Within ML-DFT (r2SCAN), Zn5CN2 (P2221) is found to have a mean linear thermal expansion at 300 K of 12 ppm/K.
Within ML-DFT (r2SCAN), FeReSi2Ge2 (C2) is found to have a mean linear thermal expansion at 300 K of 8 ppm/K.